Estimates for ideal, clean interfaces

- monoclinic HfTe₃(001) on a tetragonal Ti₅Se₄(100) substrate: ML-r²SCAN+rVV10 work of separation 0.42 J/m²
- P6/mmm BaAg5(10-10) on Pm-3m VTc(111): ML-r²SCAN+rVV10 work of separation 2.63 J/m²